Values estimated by a neural network for materials that may not exist (not simulated directly)

We ran ML-r2SCAN+rVV10 on MgGe2Br6 in C2/m and found that its electron effective mass is 0.51 m_e.